Surrogate-model predictions

I4/mmm Mn2Au(110) on Im-3m V(111) | estimated r2SCAN+rVV10 | work of interfacial separation: 3.65 J m⁻²